Fm-3m potassium selenide (111)/P-1 HZO(101) [baddeleyite (-101)] stack, coincidence cell 2 / ML-r²SCAN+rVV10 with HSE06 band edges / valence band offset E_v(film) − E_v(substrate): 1.86 eV
Fm-3m sodium fluoride (100)/P63/mmc BaCuAs(0001) stack / ML-r²SCAN+rVV10 with HSE06 band edges / valence band offset E_v(film) − E_v(substrate): -7.14 eV
P63cm YInO3(11-20) on Cmcm KCuO2(010), fit 3 / ML-r²SCAN+rVV10 with HSE06 band edges / valence band offset E_v(film) − E_v(substrate): 0.04 eV
Pnma AlO2H(100) on Imma Ca3GeO(121) / ML-r²SCAN+rVV10 with HSE06 band edges / valence band offset E_v(film) − E_v(substrate): -6.29 eV